Q: What does ML-r²SCAN give for MnPV (Pnma)?
A: The phonon-limited resistivity at 300 K is 79 μΩ cm.

Q: What does ML-r²SCAN give for NbMoGeAs3 (Cm)?
A: The phonon-limited resistivity at 300 K is 61 μΩ cm.

Task: estimate the ML-PBEsol result for GdPd₂Si₂ (I4/mmm).
Answer: phonon-limited resistivity at 300 K 18 μΩ cm

Q: What does ML-r²SCAN give for BeGeTi (P6̄m2)?
A: The phonon-limited resistivity at 300 K is 18 μΩ cm.

Task: estimate the ML-PBEsol with spin–orbit coupling result for Er₆INi₅Si₅ (P6̄m2).
Answer: phonon-limited resistivity at 300 K 47 μΩ cm

Task: estimate the ML-PBEsol result for Co₂SnV (Fm3̄m).
Answer: phonon-limited resistivity at 300 K 93 μΩ cm

Task: estimate the ML-r²SCAN result for YB2 (P6/mmm).
Answer: phonon-limited resistivity at 300 K 15 μΩ cm

Q: What does ML-r²SCAN give for LiY3C (Pm-3m)?
A: The phonon-limited resistivity at 300 K is 77 μΩ cm.

Q: What does ML-PBEsol give for Mg6NpPaSb4N4 (Pmmm)?
A: The phonon-limited resistivity at 300 K is 47 μΩ cm.

Task: estimate the ML-PBEsol with spin–orbit coupling result for Al₅Ge₃N₈Y₂ (P2₁/c).
Answer: phonon-limited resistivity at 300 K 34 μΩ cm

Task: estimate the ML-r²SCAN result for InMoNi₂ (Fm3̄m).
Answer: phonon-limited resistivity at 300 K 54 μΩ cm

Task: estimate the ML-PBEsol result for La7C2Bi3 (Cmmm).
Answer: phonon-limited resistivity at 300 K 107 μΩ cm